Estimates for ideal, clean interfaces

* cubic Pd13Te3(100)/tetragonal KN3(001) interface: ML-r²SCAN+rVV10 (remark: this method failed a lab check: work of separation) work of separation per unit area 0.59 J/m2
* In(101)/YTaO4(010) (M′-fergusonite type): ML-r²SCAN+rVV10 (remark: this method failed a lab check: a work of adhesion's change between two substrates) interface separation energy 0.44 J/m2
* V(110) on Co-ended CoSi(111) (FeSi structure): ML-r²SCAN+rVV10 (remark: this method has passed no lab check, and failed one on pairs that react) interface separation energy 4.68 J/m2
* I4/mcm TiSb2(110) on C2/c Ta2O5(100): ML-r²SCAN+rVV10 (remark: this method failed a lab check: work of separation) work of separation per unit area 0.97 J/m2
* Ga(010) on Mo-ended Mo3Si(001) (A15 structure): ML-r²SCAN+rVV10 (remark: this method has passed no lab check, and failed one on pairs that react) interface separation energy 3.61 J/m2
* trigonal Ta2C(0001)/hexagonal Y5Ge3(0001) interface: ML-r²SCAN+rVV10 work of separation per unit area 3.38 J/m2
* CsCl-type ThTe(110)/pyrite-type RuTe2(110) interface: ML-r²SCAN+rVV10 (remark: this method failed a lab check: work of separation) work of separation per unit area 2.15 J/m2
* orthorhombic SrNbO3(010)/cubic Ir(100) interface: ML-r²SCAN+rVV10 work of separation per unit area 3.27 J/m2
* CsCl-type ThTe(110)/trigonal CaI2(0001) interface: ML-r²SCAN+rVV10 (remark: this method failed a lab check: work of separation) work of separation per unit area 0.36 J/m2
* TiN(001)/Ti-ended Ti2SnC(0001) (211 MAX type): ML-r²SCAN+rVV10 (remark: this method has passed no lab check, and failed one on pairs that react) interface separation energy 3.02 J/m2
* F-43m ZnS(110) on I41/amd ZrSiO4(100): ML-r²SCAN+rVV10 work of separation per unit area 0.34 J/m2
* Fm-3m Al(111) on Pmn21 Ag3PS4(010): ML-r²SCAN+rVV10 (remark: this method failed a lab check: work of separation) work of separation per unit area 0.86 J/m2
* cubic HfN(100)/tetragonal ZnF2(110) interface: ML-r²SCAN+rVV10 (remark: this method failed a lab check: work of separation) work of separation per unit area 1.71 J/m2
* fcc Th(111)/TaN(10-11) [P-62m] interface: ML-r²SCAN+rVV10 work of separation per unit area 3.34 J/m2
* Fd-3m LaNi2(110) on C2/m TaSb2(001): ML-r²SCAN+rVV10 work of separation per unit area 2.92 J/m2
* β′-TaRu(101)/antifluorite Ir2P(100) interface: ML-r²SCAN+rVV10 work of separation per unit area 5.88 J/m2